Compound, Theory, Remark, Static dielectric constant
amorphous Hf35Ca26Si25B14 oxide, ML-r2SCAN, a learned potential made the glass, 11